Surrogate-model predictions

- monoclinic HfO2 (P21/c), Ca on Hf's site next to interstitial N: ML-HSE06 hybrid DFT (remark: shallow levels aren't counted) E_CBM - E(3-/5-) 1.55 eV
- wurtzite GaN (P63mc), Sn on Ga's site next to Zr on Ga's site: ML-estimated HSE06 hybrid DFT Eb (Fermi energy at the valence band edge, energy cost of separating the pair) -0.45 eV